formula, space group, system, functional, formation energy of a close antisite pair [eV]
monoclinic O8 Os2 Sr1, "C2/m, #12", "single Os ↔ O site swap, charge: 0", ML-r²SCAN, 6.68
B22P3S4, R-3m, "S and P on each other's sites, charge: 0", ML-r2SCAN+rVV10, 0.52
monoclinic Al12 As4 Cd3 P8 Se3, "Cc, #9", "single Al ↔ Cd site swap, charge: 0", ML-r2SCAN+rVV10, 0.42
triclinic Gd3 Hf1 O7, "P1̄, #2", "single Hf ↔ Gd site swap, charge: 0", ML-r²SCAN, 0.14
orthorhombic B2 Y5, "Cmmm, #65", "single B ↔ Y site swap, charge: 0", ML-r²SCAN, 4.56
rhombohedral Ba1 Mg8 Sr3, "R3m, #160", "single Mg ↔ Ba site swap, charge: 0", ML-r²SCAN, 0.56
Nb2Si, I4/mcm, "Si and Nb on each other's sites, charge: 0", ML-r²SCAN, 4.20
cubic Ni2 Zn1, "Fd3̄m, #227", "single Ni ↔ Zn site swap, charge: 0", ML-r²SCAN, 0.68
orthorhombic As1 Au2 S3, "Cmc2₁, #36", "single Au ↔ As site swap, charge: 0", ML-r2SCAN+rVV10, 1.05
cubic Os1 Re2 Si1, "F4̄3m, #216", "single Re ↔ Os site swap, charge: 0", ML-r²SCAN, -0.24
monoclinic C5 Mo2 Nb4, "C2/m, #12", "single Mo ↔ Nb site swap, charge: 0", ML-r²SCAN, 0.01
orthorhombic N4 O1 Ti4, "Cmcm, #63", "single N ↔ Ti site swap, charge: 0", ML-r²SCAN, 8.53
LaOF, P21/c, "F and O on each other's sites, charge: 0", ML-r²SCAN, 0.46
orthorhombic Ag3 Nb3 O10 Se1 Y1, "Pna2₁, #33", "single O ↔ Se site swap, charge: 0", ML-r²SCAN, 2.83
hexagonal In1 Pt1 Zr1, "P6̄2m, #189", "single In ↔ Pt site swap, charge: 0", ML-r²SCAN, 1.65
Cu2HgMnTe4, I-42m, "Cu and Hg on each other's sites, charge: 0", ML-r2SCAN+rVV10, 0.07